Estimates, from a fitted model

# ML-estimated thermal conductivity [W/(m K)]; ML-estimated Debye temperature Θ_D [K]; ML-estimated highest phonon frequency [cm⁻¹]
MgCr2Se4: 3.29 266 313
K<sub>2</sub>Be<sub>2</sub>Cd<sub>3</sub>H<sub>12</sub>: 1.70 283 1837
Ba<sub>0.1005</sub>Ca<sub>3.2495</sub>Pr<sub>0.66</sub>Bi<sub>3</sub>: 0.93 191 203
KFeCoF6: 2.36 342 599
FeErTmLuSi<sub>4</sub>O<sub>14</sub>: 4.27 514 1061
Hg<sub>5</sub>Zr<sub>4</sub>S<sub>13</sub>: 1.01 199 377
S<sub>0.19</sub>Se<sub>0.81</sub>Sn: 1.10 193 229
Mg<sub>1.86</sub>Zn<sub>0.14</sub>Si: 3.86 536 312
La<sub>3</sub>Fe<sub>5</sub>O<sub>12</sub>: 4.32 460 729
Hf<sub>2</sub>Tl<sub>3</sub>Ni<sub>12</sub>AsO<sub>20</sub>: 2.95 407 712
As<sub>2</sub>Cu (space group No. 14): 9.6 296 271
YIn<sub>4</sub>Bi<sub>3</sub>S<sub>12</sub>: 0.63 235 329
RbSmZr2Ag4O8: 1.23 287 694
Ba<sub>13</sub>Li<sub>2</sub>Sb<sub>8</sub>O<sub>10</sub>: 1.01 212 560
Hg0.7Be0.3Te: 0.87 162 466
LiLu<sub>2</sub>Cl<sub>7</sub>: 1.20 194 328
Ba0.5Sr0.5F2: 3.56 314 308
Ba2SiSe4: 0.82 186 431
NaTlTe: 0.52 126 147
Ta3Tb3Sb4: 6.7 223 203
MgSiN1.96C0.04: 17.5 895 994
NaBiSeO: 0.92 213 453
Ge<sub>0.76</sub>Sn<sub>0.24</sub>O<sub>2</sub>: 26.3 660 880
Cs<sub>3</sub>LiPtO<sub>4</sub>: 0.84 181 728